Machine-learning estimates for known or invented materials (not calculations).

iron digermanide in P4/mmm
functional: ML-r2SCAN meta-GGA
average linear thermal expansion coefficient at 300 K: 14 ×10⁻⁶ K⁻¹

Mo4AlYBa6O18 in I4/mmm
functional: ML-r²SCAN+U
average linear thermal expansion coefficient at 300 K: 9 ×10⁻⁶ K⁻¹

FeCuTeO6 in P42nm
functional: ML-r²SCAN, quasi-harmonic to first order
direction-averaged linear expansion coefficient αL(300 K) computed with the r2SCAN functional: 6 ×10⁻⁶ K⁻¹

RhSr2C2 in P-3m1
functional: ML-r²SCAN, quasi-harmonic to first order
direction-averaged linear expansion coefficient αL(300 K) computed with the r2SCAN functional: 11 ×10⁻⁶ K⁻¹

Ru2ZrSi in Fm-3m
functional: ML-r²SCAN, quasi-harmonic to first order
direction-averaged linear expansion coefficient αL(300 K) computed with the r2SCAN functional: 7 ×10⁻⁶ K⁻¹

MgSnAs2 in I-42d
functional: ML-r²SCAN, quasi-harmonic to first order
direction-averaged linear expansion coefficient αL(300 K) computed with the r2SCAN functional: 5 ×10⁻⁶ K⁻¹

In5P8S5 in C2
functional: ML-r2SCAN meta-GGA
average linear thermal expansion coefficient at 300 K: 8 ×10⁻⁶ K⁻¹

In4SbP3 in P-43m
functional: ML-r²SCAN+rVV10
average linear thermal expansion coefficient at 300 K: 5 ×10⁻⁶ K⁻¹

Si3GeTe4 in R3m
functional: ML-r²SCAN+rVV10, quasi-harmonic to first order
direction-averaged linear expansion coefficient αL(300 K) computed with the r2SCAN functional: 14 ×10⁻⁶ K⁻¹

Co20Cr3B6 in Fm-3m
functional: ML-r2SCAN meta-GGA
average linear thermal expansion coefficient at 300 K: 12 ×10⁻⁶ K⁻¹

CdLi2SiTe4 in I-42m
functional: ML-r²SCAN+rVV10
average linear thermal expansion coefficient at 300 K: 10 ×10⁻⁶ K⁻¹

MoSiO5 in Cc
functional: ML-r2SCAN meta-GGA
average linear thermal expansion coefficient at 300 K: 11 ×10⁻⁶ K⁻¹